1. Zn₃Ge₅Te₃S₈ [P4/mcc]: ML-r2SCAN+rVV10 highest phonon frequency 397 cm-1